Machine-learning estimates:

crystal	space group	case	method	result
K₂ThSi₃Se₁₅	No. 57	-	ML-r2SCAN+rVV10	mean electron mass 1.82 m_e
NaBi₂Te	No. 123	(111) surface	ML-r2SCAN+rVV10	work function 3.98 eV